Predictions of a model fitted to DFT

We ran ML-r2SCAN on crystalline Ir3Ni deposited on a-HfO2, with 4.5 O/nm² at the interface (remark: a learned potential made the glass; this method failed a lab check) and found that its effective work function is 5.5 eV. We ran ML-r2SCAN+rVV10 with HSE06 band edges on the point defect P_In in ordered InAs0.75P0.25 (P-43m) (growth conditions giving the lowest defect formation energy) (remark: further charges may be stable) and found that its formation energy with Fermi level in mid gap is 1.3 eV.